Properties predicted by machine learning

## AlPd₂ [P6/mmm, #191]
ML-r2SCAN results
formation energy: -0.69 eV/atom